Machine-learning estimates for real and hypothetical materials (not first-principles results):

When the (1 0 0) facet of Nd₄CuMn₃P₃O₄Te (P4/nmm) is calculated with ML-r²SCAN, the E_surf is 1.14 J/m².

When ordered CdTe₀.₂₅Se₀.₇₅ (I-42m) is calculated with ML-r²SCAN, the estimated E_gap is 1.02 eV.